Machine-learning estimates, not calculations

Compound & Space group & System & Method & Migration barrier [eV] \\
\hline
silicon carbide & P63mc & migration of the vanadium interstitial, 4H, 2+ charge state & ML-estimated r2SCAN meta-GGA & 3.07 \\